Estimated by a model fitted to DFT

ML-estimated r2SCAN+rVV10 run on tetragonal Sr₂Nb₅O₉(001)/MAX-phase Zr₂InN(0001) interface finished: work of separation (WoS) = 2.46 J/m2
ML-estimated r2SCAN+rVV10 run on Pm-3m Fe4N(100) on Fd-3m LaRu2(110) finished: work of separation (WoS) = 4.42 J/m2
ML-estimated r2SCAN+rVV10 run on hexagonal MgB₂(101̄1)/orthorhombic SnS(100) interface (remark: this method failed a lab check: work of separation) finished: work of separation (WoS) = 0.94 J/m2
ML-estimated r2SCAN+rVV10 run on hexagonal MoN(101̄0)/cubic SiGe(110) interface (remark: this method failed a lab check: work of separation) finished: work of separation (WoS) = 2.85 J/m2